# Approximate values from a learned model for known or invented materials (not calculations)

Within ML-DFT-r2SCAN, hexagonal MnTiAl intermetallic in P$\bar{6}$2m, hexagonal is found to have a spin polarisation of current of 25 %.
Within ML-r²SCAN+rVV10, tetragonal K$_2$InCeCl$_6$ (potassium indium cerium chloride) in P4$_2$/nmc, tetragonal is found to have a distance to the next valence band of its spin of 0.000 eV.